Estimates, from a fitted model

compound | ML-estimated lattice constant a [Å]
HfGaF6 (Fm-3m): 9.3
MgGe2 (P6/mmm): 4.40
Cd2DyIn (Fm-3m): 7.1
Rb2Ti0.06Zr2.94OF12 (R-3m): 8.0
V3Ni (Pm-3n): 4.69
EuFe2As2Sn0.006Mg0.009 (I4/mmm): 3.93
BaNd2SrS5 (I4/mcm): 8.3
Na0.8Pd0.2F (Fm-3m): 5.83